Provenance: each value below was estimated by a machine-learned model emulating the named method, and none was calculated or measured. Some random noise has been added.

Using ML-estimated HSE06, we find that the neutral-pair binding energy (positive when the pair is more stable than its separate neutral parts) for monolayer MoTe2 containing a single Zr adatom and Bi at a site normally held by Te as nearest neighbours is 1.2 eV.
With ML-estimated r2SCAN, the work of adhesion (energy per area to part the interface into relaxed surfaces, leaving the impurity where the energy is lower) for the Pt(111)-on-PtCoO2(01-12) (delafossite structure) interface carrying H at 0.60 monolayer coverage (remark: not checked against measurements) is 1.0 J/m².
With the ML-estimated HSE06 functional, the neutral-state binding energy for a single vanadium interstitial directly beside Mn on the Ce sublattice in CeO2 (Fm-3m) works out to about 5.0 eV.
For the work of separation of Rh(001) on ThO2(111) (fluorite structure) with B impurities at 1.4e15 cm⁻² between them (remark: not checked against measurements), ML-estimated r2SCAN yields 1.1 J/m².
